Machine-learning estimates, not calculations

Crystal, Functional, Ideal work of separation [J/m²]
cubic LuRh2 (111) deposited on fcc Au (100), estimated r2SCAN+rVV10, 3.47
tetragonal Ba2CaWO6 (110) deposited on orthorhombic Ba2PdF6 (100), estimated r2SCAN+rVV10, 1.28